Estimates, from a fitted model

For each compound: ML-estimated volume per atom [Å³ per atom]; ML-estimated nanoindentation hardness [GPa]
Br2Cd2P8Se3 | 23.9 2.4
C2CaO2S2 | 16.25 2.3
CoNZn3 | 12.32 5.5
CeCuP2 (space group P4/nmm) | 18.36 5.1
AgCl4CsO4V2 | 21.3 1.9
Cu5Si2 | 12.21 7.4
CaCoF4 | 12.86 3.0
ErAlNi | 17.82 5.5
O15Ru6S2 | 11.44 10
FH2NdO5Se (space group P21/c) | 12.09 2.6
K2Nd2O10Sn3 | 13.94 7.6
Al4CeGe2Ni | 18.70 5.6
Fe4.99Co0.01Pt | 12.79 3.4
SrH6C6Sb4 | 16.87 2.2
Rb2Ni3P3HSe12 | 25.1 2.0
Ca3KN | 33.9 1.4